glassy Si$_{19.9}$La$_{13.5}$Ti$_{2.1}$O$_{64.4}$ by ML-r²SCAN (remark: a learned potential made the glass) -> estimated electronic gap counting tail states 3.82 eV
Pd$_{3}$Cu$_{3}$CoLa$_{9}$ (space group R3m, rhombohedral) by ML-r²SCAN -> formation energy -0.31 eV atom⁻¹
glassy indium-selenium-sulfur (22 at.% In, 52 at.% Se and 26 at.% S) by ML-r2SCAN with HSE06's shift (remark: a learned potential made the glass; this method failed a lab check) -> estimated optical gap E$_{opt}$ from Tauc extrapolation 1.42 eV
junction between LaInO$_{3}$ and Ba$_{0.5}$Sr$_{0.5}$HfO$_{3}$, pseudomorphic on K$_{0.5}$Ag$_{0.5}$Ta$_{0.75}$Sb$_{0.25}$O$_{3}$(001) by an ML model of a dielectric-dependent hybrid + SOC (remark: this method failed a lab check) -> hole barrier from LaInO$_{3}$ into Ba$_{0.5}$Sr$_{0.5}$HfO$_{3}$ 0.67 eV
MnCa$_{3}$O$_{4}$ (space group R$\bar{3}$m, rhombohedral) by ML-r²SCAN -> optical dielectric constant 3.85
SrS$_{3}$ (space group Aea2, orthorhombic), cobalt-for-sulfur substitution by ML-r2SCAN+rVV10 with HSE06 band edges (remark: further charges may be stable) -> charge-state transition level (0/−) referenced to the VBM 1.30 eV
a-SiO$_{2}$/(W,Sn)O$_{x}$/a-HfO$_{2}$ (interlayer with W:Sn = 50:50 and 3.6×10¹⁴ cations cm⁻²) by ML-r²SCAN (remark: a learned potential made the glass; this method failed a lab check; the HfO2 is largely crystalline) -> change in threshold voltage -0.201 V
In$_{2}$O$_{3}$ (space group R$\bar{3}$c, rhombohedral), (10$\bar{1}$1) facet, from the bulk band edges by ML-r²SCAN -> ionization potential 7.52 eV
PrNdN$_{2}$ (space group R$\bar{3}$m, rhombohedral), (10$\bar{1}$4) facet by ML-r²SCAN -> surface energy γ 0.85 J/m2
Ba3CaZr2O8 (space group P-3m1) by ML-HSE06 -> estimated electronic band gap 5.54 eV
Y$_{0.8}$Tm$_{0.2}$O$_{1.5}$/GaN stack by ML-r2SCAN with hybrid band edges (remark: a learned potential made the glass; this method failed a lab check; 4f levels left out) -> electron barrier from GaN into Y$_{0.8}$Tm$_{0.2}$O$_{1.5}$ 1.33 eV
Au (space group Fm-3m), dilute Sc solute by ML-r²SCAN -> enthalpy of solution from the pure element -2.52 eV
Zn4Cu4SiB3 (space group P63/mmc) by ML-r²SCAN -> bulk resistivity at room temperature 13.5 micro-ohm cm
RhPd$_{6}$Ir$_{3}$Ta$_{4}$S$_{2}$ (space group I4mm, tetragonal) by ML-r²SCAN -> plasma frequency 2.96 eV
junction between β-Al$_{1.25}$Ga$_{0.75}$O$_{3}$ and β-Al$_{1.5}$In$_{0.5}$O$_{3}$, pseudomorphic on β-Ga$_{2}$O$_{3}$($\bar{2}$01) by an ML model of a dielectric-dependent hybrid + SOC (remark: this method failed a lab check) -> electron barrier from β-Al$_{1.25}$Ga$_{0.75}$O$_{3}$ into β-Al$_{1.5}$In$_{0.5}$O$_{3}$ -0.03 eV
HfO$_{2}$/Nb$_{3}$Sb interface, with 4.5 interfacial O atoms per nm² by ML-r²SCAN (remark: a learned potential made the glass; this method failed a lab check) -> EWF 4.17 eV
Hf(0001) on Ta-ended Ta2AlC(0001) (211 MAX structure) by ML-r2SCAN+rVV10 (remark: this method failed a lab check) -> interfacial cleavage energy 4.59 J/m2
K5NbSe5 (space group C2/c) by ML-HSE06 -> estimated electronic band gap 2.11 eV
Cd$_{2}$Mg$_{2}$TeSe$_{3}$ (space group P$\bar{4}$m2, tetragonal), temperature: 300 by ML-r²SCAN -> lattice contribution to the thermal conductivity at room temperature (directional average, single isotope per element, r2SCAN + BTE) 5.3 W/(m K)
glassy germanium-silicon-tellurium-selenium (15 at.% Ge, 10 at.% Si, 48 at.% Te and 27 at.% Se) by an ML model of a learned potential -> mass density (ρ) 4.59 g/cm^3
t-HfO$_{2}$(001) with a TiH$_{2}$(101) overlayer, fit 2 by ML-r2SCAN+rVV10 with HSE06 band edges (remark: this method failed a lab check) -> n-type SBH 1.49 eV
GaV$_{5}$Se$_{8}$ (space group F$\bar{4}$3m, cubic) by ML-r²SCAN -> plasma frequency 0.48 eV
V$_{6}$Mg$_{3}$ThPu$_{2}$O$_{24}$ (space group Pc, monoclinic) by ML-r2SCAN+U (remark: without LO-TO splitting) -> ω$_{max}$(Γ) 965 cm-1
amorphous Al54Sc27Se12La7 oxide by ML-r²SCAN (remark: a learned potential made the glass) -> estimated electronic gap counting tail states 3.78 eV
junction between β-Al$_{0.25}$In$_{0.25}$Ga$_{1.5}$O$_{3}$ and β-AlIn$_{0.25}$Ga$_{0.75}$O$_{3}$, pseudomorphic on β-AlGaO$_{3}$(001) by an ML model of a dielectric-dependent hybrid + SOC (remark: this method failed a lab check) -> hole barrier from β-Al$_{0.25}$In$_{0.25}$Ga$_{1.5}$O$_{3}$ into β-AlIn$_{0.25}$Ga$_{0.75}$O$_{3}$ 0.16 eV
cubic BN(100) on top of CdSnAs$_{2}$(110) by ML-r2SCAN+rVV10 with HSE06 band edges -> hole barrier from BN into CdSnAs$_{2}$ -1.68 eV
Sc$_{2}$Pt–Cd$_{2}$SeTe(110) interface by ML-r²SCAN -> γ$_{int}$ -0.59 J/m2
Ni$_{3}$Sn$_{4}$–Si(100) interface, with Se segregation by ML-r2SCAN with HSE06 band edges (remark: this method failed a lab check) -> n-type SBH 0.46 eV
junction between β-Al$_{0.75}$Ga$_{1.25}$O$_{3}$ and β-Y$_{0.5}$In$_{0.25}$Sc$_{1.25}$O$_{3}$, pseudomorphic on β-Al$_{0.25}$Ga$_{1.75}$O$_{3}$($\bar{2}$01) by an ML model of a dielectric-dependent hybrid + SOC (remark: this method failed a lab check) -> electron barrier from β-Al$_{0.75}$Ga$_{1.25}$O$_{3}$ into β-Y$_{0.5}$In$_{0.25}$Sc$_{1.25}$O$_{3}$ 1.00 eV
VFeSb(110) with a HfSi(110) overlayer by ML-r2SCAN+rVV10 with HSE06 band edges (remark: this method failed a lab check) -> n-type SBH 0.65 eV
Ir$_{9}$Cu$_{3}$V$_{2}$AlDy$_{3}$ (space group P31m, trigonal), neutral dysprosium vacancy defect, Dy-rich growth conditions by ML-r²SCAN -> E$_{f}$ 4.22 eV
SnKCsSe$_{2}$S (space group P1, triclinic) by ML-r²SCAN -> average linear thermal expansion coefficient at room temperature 29.8 ×10⁻⁶ K⁻¹